Surrogate-model predictions

{"compound": "ordered Hf0.5Zr0.5O2", "space_group": "Pc", "system": "vacancy-Mg pair (Va(Hf)–Mg(Hf)), chemically ordered alloy", "method": "ML-estimated DFT-HSE06", "complex binding energy for (Mg(Hf)–Va(Hf))^× from Mg(Hf)^× + Va(Hf)^× (positive = bound) [eV]": 1.62}
{"compound": "monoclinic HfO2", "space_group": "P2_1/c", "system": "K-Ba pair (K(Hf)–Ba(Hf))", "method": "ML-estimated DFT-HSE06", "complex binding energy for neutral pair from neutral constituents (positive = bound) [eV]": 1.95}
{"compound": "wurtzite GaN", "space_group": "P63mc", "system": "Nb on Ga's site next to interstitial H", "method": "estimated DFT-HSE06", "complex binding energy for (Nb(Ga)–H(i))^••• from Nb(Ga)^•• + H(i)^• (positive = bound) [eV]": -0.67}
{"compound": "anatase TiO2", "space_group": "I41/amd", "system": "Mn on Ti's site next to interstitial vanadium (V, which isn't a vacancy)", "method": "surrogate DFT-HSE06", "complex binding energy for neutral pair from neutral constituents (positive = bound) [eV]": 1.61}
{"compound": "4H-SiC", "system": "Mo-Bi pair (Mo(Si)–Bi(Si))", "method": "ML-predicted DFT-HSE06", "complex binding energy for (Bi(Si)–Mo(Si))^• from Bi(Si)^• + Mo(Si)^× (positive = bound) [eV]": 0.19}
{"compound": "InGaZnO4", "space_group": "P2/m", "system": "vacancy-Nb pair (Va(O)–Nb(Ga)), chemically ordered alloy", "method": "ML-predicted DFT-HSE06", "complex binding energy for neutral pair from neutral constituents (positive = bound) [eV]": -0.06}
{"compound": "diamond cubic Si", "space_group": "Fd-3m", "system": "Pd-N pair (Pd(Si)–N(Si))", "method": "ML-predicted DFT-HSE06", "complex binding energy for neutral pair from neutral constituents (positive = bound) [eV]": 1.55}
{"compound": "zinc-blende Si0.5Ge0.5", "space_group": "F-43m", "system": "O-W pair (O(i)–W(Ge)), chemically ordered alloy", "method": "ML-estimated DFT-HSE06", "complex binding energy for E_F = E_v + E_g/2 (positive = bound) [eV]": 0.37}
{"compound": "tetragonal SrTiO3", "system": "Nb-C pair (Nb(Ti)–C(Sr))", "method": "ML-estimated DFT-HSE06", "complex binding energy for Fermi level at the host's own trapped hole's level (positive = bound) [eV]": 0.09}
{"compound": "B4 ZnO", "system": "vacancy-Mo pair (Va(Zn)–Mo(Zn))", "method": "estimated DFT-HSE06", "complex binding energy for (Mo(Zn)–Va(Zn))^× from Mo(Zn)^•• + Va(Zn)′′ (positive = bound) [eV]": 2.17}
{"compound": "monoclinic ZrO2", "space_group": "P21/c", "system": "Cl on O's site next to Cu on Zr's site", "method": "ML-DFT-HSE06", "complex binding energy for neutral pair from neutral constituents (positive = bound) [eV]": 5.71}
{"compound": "β-Ga2O3", "space_group": "C2/m", "system": "Ge on Ga's site next to interstitial Mn", "method": "ML-DFT-HSE06", "complex binding energy for (Ge(Ga)–Mn(i))^•••• from Ge(Ga)^• + Mn(i)^••• (positive = bound) [eV]": -1.12}
{"compound": "rhombohedral LaAlO3", "system": "complex of a vanadium interstitial defect and a Ge atom occupying a La lattice site", "method": "ML-DFT-HSE06", "complex binding energy for (Ge(La)–vanadium(i))^× from Ge(La)′ + vanadium(i)^• (positive = bound) [eV]": 2.04}
{"compound": "argutite (GeO2)", "system": "Cd-C pair (Cd(Ge)–C(O))", "method": "ML-DFT-HSE06", "complex binding energy for neutral pair from neutral constituents (positive = bound) [eV]": 4.07}
{"compound": "cubic Sc2O3", "space_group": "Ia-3", "system": "Ga on O's site next to interstitial C", "method": "ML-DFT-HSE06", "complex binding energy for (Ga(O)–C(i))′′′′ from Ga(O)′′ + C(i)′′ (positive = bound) [eV]": -0.15}
{"compound": "hexagonal La2O3", "system": "O-C pair (O(i)–C(O))", "method": "ML-DFT-HSE06", "complex binding energy for (C(O)–O(i))^× from C(O)^•• + O(i)′′ (positive = bound) [eV]": 2.3}
{"compound": "zinc-blende GaP", "space_group": "F-43m", "system": "B on Ga's site next to interstitial Li", "method": "ML-predicted DFT-HSE06", "complex binding energy for (B(Ga)–Li(i))^• from B(Ga)^× + Li(i)^• (positive = bound) [eV]": -0.01}
{"compound": "HfSiO4", "space_group": "I4_1/amd", "system": "Na-Na pair (Na(Si)–Na(Si))", "method": "ML-DFT-HSE06", "complex binding energy for p-type limit, E_F = E_v (positive = bound) [eV]": 1.13}
{"compound": "rutile SnO2", "system": "Nb-As pair (Nb(Sn)–As(O))", "method": "ML-predicted DFT-HSE06", "complex binding energy for (As(O)–Nb(Sn))^•• from As(O)^• + Nb(Sn)^• (positive = bound) [eV]": 0.12}
{"compound": "zinc-blende ZnS", "space_group": "F4̄3m", "system": "H interstitial defect complexed with B replacing Zn", "method": "ML-predicted DFT-HSE06", "complex binding energy for (B(Zn)–H(i))^•• from B(Zn)^• + H(i)^• (positive = bound) [eV]": 0.17}
{"compound": "h-BN", "space_group": "P6_3/mmc", "system": "Ca-Br pair (Ca(B)–Br(N))", "method": "ML-DFT-HSE06", "complex binding energy for (Br(N)–Ca(B))′ from Br(N)^× + Ca(B)′ (positive = bound) [eV]": 1.23}
{"compound": "beta-Si3N4", "system": "I-Ca pair (I(N)–Ca(Si))", "method": "ML-DFT-HSE06", "complex binding energy for (Ca(Si)–I(N))′′ from Ca(Si)′′ + I(N)^× (positive = bound) [eV]": 1.09}
{"compound": "zinc-blende CdTe", "space_group": "F-43m", "system": "interstitial H next to interstitial Mn", "method": "ML-DFT-HSE06", "complex binding energy for neutral pair from neutral constituents (positive = bound) [eV]": 1.14}
{"compound": "zinc-blende GaAs", "system": "K-Mg pair (K(i)–Mg(Ga))", "method": "ML-predicted DFT-HSE06", "complex binding energy for E_F = E_v + E_g/2 (positive = bound) [eV]": 0.42}